Estimated by a model fitted to DFT

We ran estimated hybrid DFT (HSE06) on Ba on Zr's site next to Cl on O's site in monoclinic ZrO2 (P21/c) and found that its binding energy (positive if they attract) (between neutral defects) is 4.01 eV.

We ran ML-hybrid DFT (HSE06) on the complex formed by Mn at an interstitial site and C-site Cl in 4H-carborundum (No. 186) and found that its binding energy (positive if they attract) (Cl_C(-1) + Mn_i(0) → Cl_C–Mn_i(-1)) is 1.37 eV.

When Lu on Si's site next to Zn on Si's site in beta-Si3N4 (P63/m) is calculated with surrogate hybrid DFT (HSE06), the binding energy (positive if they attract) (Lu_Si(-1) + Zn_Si(-2) → Lu_Si–Zn_Si(-3)) is -1.16 eV.

We ran ML-hybrid DFT (HSE06) on the complex formed by Hf-site Mn and Hf-site Al in baddeleyite-type hafnium(IV) oxide and found that its binding energy (positive if they attract) (Al_Hf(-1) + Mn_Hf(0) → Al_Hf–Mn_Hf(-1)) is 0.27 eV.

When the complex formed by Si-site La and Hf-site C in HfSiO₄ (hafnium(IV) silicate) (No. 141) is calculated with ML-estimated hybrid DFT (HSE06), the binding energy (positive if they attract) (Fermi level at the valence band's top) is 1.27 eV.

When the complex formed by Al-site Sr and O-site N in alpha-aluminum(III) oxide (No. 167) is calculated with surrogate hybrid DFT (HSE06), the binding energy (positive if they attract) (N_O(+3) + Sr_Al(0) → N_O–Sr_Al(+3)) is 2.76 eV.

When the complex formed by K at an interstitial site and C at an interstitial site in alpha-gallium mononitride is calculated with ML-estimated hybrid DFT (HSE06) (remark: shallow levels aren't counted), the transition level above valence band (+1/0) is 2.43 eV.

When the complex formed by Hf-site Ta and Hf-site C in HfZrO₄ (hafnium zirconate) (No. 7) (ordered alloy structure) is calculated with ML-hybrid DFT (HSE06), the binding energy (positive if they attract) (C_Hf(+1) + Ta_Hf(+1) → C_Hf–Ta_Hf(+2)) is 0.36 eV.

When the complex formed by Ni at an interstitial site and Fe at an interstitial site in diamond cubic elemental silicon is calculated with estimated hybrid DFT (HSE06) (remark: shallow levels aren't counted), the transition level above valence band (+1/0) is 0.74 eV.

When Nᵢ migration in CdTe (cadmium(II) telluride) (No. 216) (zinc-blende, q = +1) is calculated with surrogate DFT (r2SCAN), the migration barrier is 0.82 eV.

When As on O's site next to Te on O's site in wurtzite ZnO (P63mc) is calculated with ML-hybrid DFT (HSE06), the binding energy (positive if they attract) (As_O(+1) + Te_O(0) → As_O–Te_O(+1)) is 0.87 eV.

When the complex formed by Cr at an interstitial site and P-site N in zinc-blende indium monophosphide is calculated with surrogate hybrid DFT (HSE06), the binding energy (positive if they attract) (N_P(0) + Cr_i(+1) → N_P–Cr_i(+1)) is 0.26 eV.

When Ruᵢ migration in TiO₂ (titanium(IV) oxide) (No. 136) (rutile, q = +3) is calculated with estimated hybrid DFT (HSE06), the migration barrier is 2.25 eV.

We ran ML-predicted hybrid DFT (HSE06) on the complex formed by H at an interstitial site and Al-site Fe in 2H-aluminium nitride and found that its binding energy (positive if they attract) (Fe_Al(0) + H_i(-1) → Fe_Al–H_i(-1)) is 0.58 eV.

We ran ML-predicted hybrid DFT (HSE06) on the complex formed by Ga-site P and Ga-site In in cubic gallium monoarsenide and found that its binding energy (positive if they attract) (between neutral defects) is 0.15 eV.

When interstitial Cu next to interstitial O in beta-Ga2O3 (C2/m) is calculated with ML-predicted hybrid DFT (HSE06), the binding energy (positive if they attract) (Cu_i(+2) + O_i(+1) → Cu_i–O_i(+3)) is -0.54 eV.

When the complex formed by K at an interstitial site and H at an interstitial site in diamond (carbon) is calculated with ML-estimated hybrid DFT (HSE06) (remark: shallow levels aren't counted), the transition level above valence band (+2/+1) is 0.53 eV.